Surrogate-model predictions

estimated HSE06 hybrid DFT run on MgO (Fm-3m), N on O's site next to Y on Mg's site finished: association energy (isolated defects minus complex) for (N_{O}-Y_{Mg})[0] formed from N_{O}[-] + Y_{Mg}[+] = 0.8 eV
ML-estimated HSE06 hybrid DFT run on 4H-CSi, Be–Ga defect pair (Be_{Si}–Ga_{C}) finished: association energy (isolated defects minus complex) for (Be_{Si}-Ga_{C})[0] formed from Be_{Si}[-] + Ga_{C}[+] = 2.71 eV
ML-predicted HSE06 hybrid DFT run on β-Ga2O3 (No. 12), Cl–Li defect pair (Cl_{i}–Li_{i}) finished: association energy (isolated defects minus complex) for (Cl_{i}-Li_{i})[+] formed from Cl_{i}[0] + Li_{i}[+] = 0.28 eV
estimated HSE06 hybrid DFT run on alpha-Al2O3 (No. 167), Fe–Sc defect pair (Fe_{Al}–Sc_{Al}) finished: association energy (isolated defects minus complex) for (Fe_{Al}-Sc_{Al})[2+] formed from Fe_{Al}[2+] + Sc_{Al}[0] = 0.15 eV